Estimated by a model fitted to DFT

4H-SiC, Ru on Si's site next to Ti on Si's site | surrogate HSE06 | binding energy for Ru_Si(+1) + Ti_Si(0) → Ru_Si–Ti_Si(+1) 0.2 eV
β-Si3N4 (P63/m), Cd_Si-Ta_Si pair | estimated HSE06 | stabilization energy of the pair in Cd_Si(0) + Ta_Si(+1) → Cd_Si–Ta_Si(+1) 0.52 eV
zinc-blende InP, F atom occupying a P site next to a F atom at an interstitial site | estimated HSE06 | equilibrium binding energy at the conduction band's bottom 1.31 eV
ZnTe, +2 state of the interstitial Pt atom, zinc-blende | ML-estimated HSE06 | energy barrier for diffusion (excluding formation) 0.83 eV
cubic BN, complex of substitutional C on the N sublattice and a Cu interstitial | ML-estimated HSE06 (remark: shallow levels aren't counted) | +1/0 charge-state transition energy above the VBM 2.13 eV
diamond, Ge-on-C substitution paired with the O interstitial at nearest-neighbour distance | surrogate HSE06 | complex binding energy, Ge_C(0) + O_i(-2) → Ge_C–O_i(-2) 0.66 eV
wurtzite BeO, +3 state of substitutional Cl on the O sublattice diffusing with a O vacancy | surrogate r2SCAN | migration barrier 2.8 eV
monoclinic HfO2 (P21/c), F at an interstitial site as a nearest neighbour of interstitial N | ML-HSE06 | binding energy of the -2 complex 0.18 eV
bixbyite In2O3 (Ia-3), Cl_i-Cr_i complex | ML-estimated HSE06 | binding energy with the Fermi level at the host's own trapped hole's level -0.84 eV
bulk 2H-WSe2, F_Se-P_Se complex | surrogate HSE06 | binding energy (positive if they attract) (F_Se(+1) + P_Se(-1) → F_Se–P_Se(0)) 0.6 eV
rutile SnO2 (P42/mnm), Mg atom occupying a Sn site beside substitutional As on the O sublattice | ML-HSE06 (remark: shallow levels aren't counted) | (+3/+1) level measured from the valence band maximum 1.64 eV
2H-MoS2 (P63/mmc), P substituting for S paired with an Y_Mo substitution | estimated HSE06 | charge-conserving binding energy for P_S(-1) + Y_Mo(-2) → P_S–Y_Mo(-3) -0.95 eV
zinc-blende SiGe (F-43m), complex of As replacing a Si atom and Mg at a Ge site, an ordered alloy | ML-HSE06 | energy lowering upon pairing, As_Si(+1) + Mg_Ge(0) → As_Si–Mg_Ge(+1) 0.86 eV
wurtzite GaN (P63mc), one Zn atom in place of a host Ga atom with Na substituting for Ga as its nearest neighbour | ML-estimated HSE06 | binding energy of the 0 complex 0.85 eV
HfZrO4 (Pc), Ge substituting for Hf next to Li at a Zr site, an ordered alloy | ML-HSE06 | energy gain upon Ge_Hf(-2) + Li_Zr(-3) → Ge_Hf–Li_Zr(-5) -0.51 eV
hexagonal La2O3 (P-3m1), P on the O sublattice with the W_La substitutional defect as its nearest neighbour | ML-HSE06 | binding energy (positive if they attract) (Fermi level at the conduction band's bottom) 0.87 eV
Al2O3, substitutional Ta on the Al sublattice diffusing with a Al vacancy with charge -3, corundum | ML-estimated r2SCAN | migration enthalpy 2.79 eV
zinc-blende AlAs, La on Al's site next to a vacancy of As | ML-predicted HSE06 | binding energy of the pair in charge state +1 1.25 eV
Al (Fm-3m), substitutional Ti on the Al sublattice diffusing with a Al vacancy, fcc | surrogate r2SCAN | migration barrier 1.58 eV
cubic Y2O3, one Sr atom in place of a host Y atom paired with Si on the Y sublattice at nearest-neighbour distance | ML-estimated HSE06 | binding energy associated with Si_Y(+2) + Sr_Y(0) → Si_Y–Sr_Y(+2) 0.69 eV
CuAu-I ordered InGaAs2, Cd substituting for Ga beside a Ca atom occupying a Ga site, an ordered alloy | ML-estimated HSE06 (remark: shallow levels aren't counted) | ε(0/-1) referenced to the valence band edge 0.08 eV
TiO2, Mn(i), q = +3, rutile | ML-predicted HSE06 | migration barrier 1.24 eV
wurtzite ZnO, complex of one Te atom in place of a host O atom and one P atom in place of a host Zn atom at nearest-neighbour separation | surrogate HSE06 (remark: shallow levels aren't counted) | +3/+1 ionization level above the VBM 1.61 eV
crystalline InGaZnO4, with Ga and Zn ordered in rows, nearest-neighbor pair of rhenium substituting for gallium and a Na_Ga substitution | ML-predicted HSE06 (remark: shallow levels aren't counted) | transition level above valence band (0/-1) 2.93 eV